Neural-network predictions for known or invented materials (not calculations)

We ran ML-r2SCAN with HSE06 band edges on O(P) in LaSiP3 (P2_1/c) (growth conditions giving the lowest defect formation energy) (remark: further charges may be stable) and found that its formation energy with Fermi level in mid gap is 1.45 eV.